{"formula": "AcLa2NdO6", "sg": "Pnma", "case": "(013) surface, from the bulk band edges", "xc": "ML-DFT (r2SCAN)", "remark": "4f levels left out", "CBM depth below vacuum [eV]": 0.52}
{"formula": "CBr₄", "sg": "P2₁/c", "xc": "ML-r²SCAN+rVV10", "DOS effective mass m*_DOS (holes) [m_0]": 6.9}
{"formula": "non-crystalline Ta-Si (13 at.% Si, balance Ta)", "xc": "ML-DFT (r2SCAN)", "remark": "a learned potential made the glass", "bond length averaged over all bonds [Å]": 2.956}
{"formula": "GeUW(PO4)3", "sg": "R3c", "xc": "ML-r²SCAN+U shifted to the HSE06 gap", "static electronic birefringence": 0.028}
{"formula": "Hf₂CrZn", "sg": "P4/mmm", "xc": "ML-DFT (r2SCAN)", "solar absorptance of an opaque sample [%]": 47.6}
{"formula": "Ca₂AlRhSi₂", "sg": "P4̄m2", "xc": "ML-DFT (r2SCAN)", "reflectance dip wavelength [nm]": 511}
{"formula": "As₁₁H₁₁F₅O₃Ru", "sg": "P1̄", "xc": "ML-r²SCAN+rVV10", "DOS effective mass m*_DOS (holes) [m_0]": 7.1}
{"formula": "CsCl₃O₆(SeO₃)₂", "sg": "P3̄m1", "xc": "ML-r²SCAN + SOC", "magnitude of the valence-band spin splitting [meV]": 0.00}
{"formula": "Ti4BSeS", "sg": "Imm2", "xc": "ML-DFT (r2SCAN)", "cohesive energy per atom [eV per atom]": 5.49}
{"formula": "Sc4SnC2Bi", "sg": "P-6m2", "xc": "ML-DFT (r2SCAN)", "imaginary relative permittivity (2nk) at 633 nm": 15.4}
{"formula": "amorphous Zr0.54Al0.26Hf0.2O1.16N0.474", "xc": "ML-r²SCAN+rVV10", "remark": "a learned potential made the glass", "average cation coordination number": 5.70}
{"formula": "P63mc CdSe(10-10) on Pnma GeSe(001)", "xc": "ML-r²SCAN+rVV10", "interfacial dipole shift [eV]": 0.34}